Estimates for ideal, clean interfaces

With ML-predicted r²SCAN+rVV10, we obtain for the Cs (110)/La2Zr2O7 (110) interface (remark: this method failed a lab check: work of separation) a W_sep of 0.3 J/m^2.

Calculations on the monazite-structured LaPO4 (010)–K (110) interface with ML-predicted r²SCAN+rVV10 (remark: this method failed a lab check: a work of adhesion's change between two substrates) yield a W_sep of 0.5 J/m^2.